Estimates for ideal, clean interfaces

According to surrogate r²SCAN+rVV10, Pm-3m HfIr3(110) on P42/mnm MoO2(101) has an interfacial work of separation of 3.2 J/m^2.

According to surrogate r²SCAN+rVV10, a B13C2(0001)/Pd3Sn(111) junction has an interfacial work of separation of 3.4 J/m^2.

According to surrogate r²SCAN+rVV10, a Sm(0001)/TiRe(100) junction has an interfacial work of separation of 4.1 J/m^2.

At the surrogate r²SCAN+rVV10 level, the Cd(0001)/TiAl-ended Ti3AlC(111) interface (remark: this method has passed no lab check, and failed one on pairs that react) shows an interfacial work of separation of 2.2 J/m^2.